Formula; Symmetry; System; Method; Remark; Result
Pnma LaAsTe(100)/Aea2 Si₂CN₄(100) junction; -; -; ML-r2SCAN+rVV10; this method failed a lab check; work of interfacial separation 0.9 J/m²
melt-quenched amorphous gallium-arsenic-tellurium-selenium (8 at.% Ga, 14 at.% As, 41 at.% Te and 37 at.% Se); -; -; an ML model of a learned potential; -; dens. 5.0 g/cc
Cr5BeB4; P4/m; (100) surface; ML-DFT (r2SCAN); -; E_vac − E_F 4.4 eV
Na₁₉Sm₁₃Bi₈O₄₀; P1, #1; vacancy-mediated oxygen self-diffusion, ion charge: -2, path: the easiest; ML-HSE06 on a learned potential's paths; -; diffusion energy barrier 1.0 eV
AgAsO₂; C2, #5; -; ML-GW (G₀W₀@r2SCAN); -; estimated energy band gap 3.9 eV
a-La₀.₆Mg₀.₄O₁.₃–3C-SiC interface; -; -; ML-r2SCAN with hybrid band edges; "a learned potential made the glass; this method failed a lab check"; conduction band discontinuity ΔE_c (positive if higher in La₀.₆Mg₀.₄O₁.₃) 2.9 eV
melt-quenched amorphous indium-germanium-antimony-selenium (14 at.% In, 26 at.% Ge, 53 at.% Sb and 7 at.% Se); -; -; ML-r2SCAN+D3; a learned potential made the glass; formation energy -0.1 eV atom⁻¹
β-(Al₀.₆₂₅Ga₀.₃₇₅)₂O₃/β-(Al₀.₃₇₅Ga₀.₆₂₅)₂O₃, coherently strained to (001)-oriented β-Al₀.₇₅In₀.₂₅GaO₃; -; -; an ML model of a dielectric-dependent hybrid + spin-orbit coupling; this method failed a lab check; conduction band discontinuity ΔE_c (positive if higher in β-Al₀.₇₅Ga₁.₂₅O₃) -0.5 eV